Estimated by a model fitted to DFT

R-3m Sr3V2O8(0001) on R-3 MgPSe3(0001) | ML-r2SCAN+rVV10 | work of separation (WoS) 0.29 J m⁻²
cubic VRh3(100)/tetragonal ZnGeP2(100) stack | ML-r2SCAN+rVV10 (remark: this method failed a lab check: work of separation) | work of separation (WoS) 3.18 J m⁻²
orthorhombic Ca3GeO(121)/cubic BAs(110) stack | ML-r2SCAN+rVV10 | work of separation (WoS) 0.99 J m⁻²
P63/mmc Cr2AlC(0001) on P4/mmm MnPt(001) | ML-r2SCAN+rVV10 | work of separation (WoS) 5.1 J m⁻²
cubic Pt(100)/hexagonal Sr(0001) stack | ML-r2SCAN+rVV10 | work of separation (WoS) 3.45 J m⁻²
tetragonal Pt2Si(112)/cubic RuSi(110) stack | ML-r2SCAN+rVV10 (remark: this method failed a lab check: work of separation) | work of separation (WoS) 3.19 J m⁻²
tetragonal NbPd3(001)/tetragonal Ca4P2O(001) stack | ML-r2SCAN+rVV10 (remark: this method failed a lab check: work of separation) | work of separation (WoS) 1.71 J m⁻²
Pm-3m Sc3InN(110) on I4/mcm Mo5Si3(100) | ML-r2SCAN+rVV10 | work of separation (WoS) 3.02 J m⁻²
monoclinic TaAs2(20-1)/cubic HfRu(100) stack | ML-r2SCAN+rVV10 | work of separation (WoS) 3.59 J m⁻²
hexagonal TiSe(10-10)/hexagonal NiSb(0001) stack | ML-r2SCAN+rVV10 | work of separation (WoS) 1.85 J m⁻²
I4/mmm Bi2O2Se(101) on C2/m In2Si2O7(110) | ML-r2SCAN+rVV10 | work of separation (WoS) 0.64 J m⁻²
cubic CoSi2(111)/trigonal IrGe4(0001) stack | ML-r2SCAN+rVV10 | work of separation (WoS) 3 J m⁻²
orthorhombic NiB(110)/rhombohedral CaSnF6(11-20) stack | ML-r2SCAN+rVV10 (remark: this method failed a lab check: work of separation) | work of separation (WoS) 0.81 J m⁻²
hexagonal AuSn(10-11)/tetragonal WSi2(110) stack | ML-r2SCAN+rVV10 | work of separation (WoS) 2.05 J m⁻²
Ce(111) on top of Ti-ended TiB2(0001) | ML-r2SCAN+rVV10 (remark: this method has passed no lab check, and failed one on pairs that react) | interfacial cleavage energy 3.12 J m⁻²
tetragonal Pd4Se(001)/cubic VTc(111) stack | ML-r2SCAN+rVV10 | work of separation (WoS) 5 J m⁻²
Fm-3m Cu(111) on Fm-3m K2Pt(111) | ML-r2SCAN+rVV10 (remark: this method failed a lab check: work of separation) | work of separation (WoS) 1.28 J m⁻²
Fm-3m Au(110) on P-3m1 HfS2(0001) | ML-r2SCAN+rVV10 (remark: this method failed a lab check: work of separation) | work of separation (WoS) 0.7 J m⁻²
cubic CoSi2(110)/cubic CdTe(110) stack | ML-r2SCAN+rVV10 (remark: this method failed a lab check: work of separation) | work of separation (WoS) 1.05 J m⁻²
orthorhombic Ga(111)/cubic Cu2O(110) stack | ML-r2SCAN+rVV10 (remark: this method failed a lab check: work of separation) | work of separation (WoS) 1.98 J m⁻²
orthorhombic NiSi(001)/rhombohedral ZnSnF6(01-12) stack | ML-r2SCAN+rVV10 (remark: this method failed a lab check: work of separation) | work of separation (WoS) 0.79 J m⁻²
Fm-3m SrO(100) on I4/mmm SnF4(001) | ML-r2SCAN+rVV10 | work of separation (WoS) 0.43 J m⁻²
hexagonal AlB2(0001)/SiC(111)A [F-43m] stack | ML-r2SCAN+rVV10 (remark: this method failed a lab check: work of separation) | work of separation (WoS) 4.46 J m⁻²
orthorhombic TcP3(100)/rhombohedral B6As(0001) stack | ML-r2SCAN+rVV10 | work of separation (WoS) 3.95 J m⁻²